Compound & Symmetry & Case & Method & Surface energy γ [J/m²] \\
\hline
ZrVAu & P4/nmm & (100) surface & ML-r²SCAN & 1.9 \\
tin ditelluride & Pc & (011) surface & ML-r²SCAN & 0.2 \\
Rh3MgLa2P4 & P-4m2 & (001) surface & ML-r²SCAN & 1.2 \\
Mo3Ga2 & R-3c & (01-12) surface & ML-r²SCAN & 2.1 \\
Sn5Ge4 & P-3 & (0001) surface & ML-r²SCAN & 0.6 \\
palladium silicide & P4/nmm & (110) surface & ML-r²SCAN & 1.5 \\
SrY3Co3CuGe8 & Pm & (11-1) surface & ML-r²SCAN & 1.1 \\
Ni3CoY2 & P6_3/mmc & (0001) surface & ML-r²SCAN & 1.5 \\
SnAuNb4B2 & P-6m2 & (10-13) surface & ML-r²SCAN & 2.1 \\
WV3Zr2 & P6_3/mmc & (21-30) surface & ML-r²SCAN & 2.4 \\
Sn3SiO5 & P-6 & (11-21) surface & ML-r2SCAN+rVV10 & 0.5 \\
CdCaRa2O4 & I-4 & (100) surface & ML-r²SCAN & 0.7 \\
CoFeMnV & F-43m & (110) surface & ML-r2SCAN+rVV10 & 2.9 \\
GaAl2Sb3As6 & Pna2_1 & (010) surface & ML-r2SCAN+rVV10 & 0.5 \\
Cd2Al2O & Fd-3m & (111) surface & ML-r2SCAN+rVV10 & 0.6 \\
Zn2Zr12SiB2As9 & I-42m & (001) surface & ML-r²SCAN & 1.0 \\
In4CdZnTe2Se4S2 & P-4 & (100) surface & ML-r2SCAN+rVV10 & 0.6 \\
TiW4P3 & I4/mcm & (411) surface & ML-r²SCAN & 2.0 \\
CuGe8 & I4/mmm & (109) surface & ML-r²SCAN & 0.8 \\
Hg2Li4P2Se & R3m & (0001) surface & ML-r2SCAN+rVV10 & 0.4 \\
YCsO2 & Pbcm & (100) surface & ML-r²SCAN & 0.4 \\
NbAgO4 & P-3m1 & (10-13) surface & ML-r²SCAN & 0.3 \\
Nb6I13F & C2221 & (011) surface & ML-r2SCAN+rVV10 & 0.2 \\
Nb5GeO2 & I4/mcm & (112) surface & ML-r2SCAN+rVV10 & 2.1 \\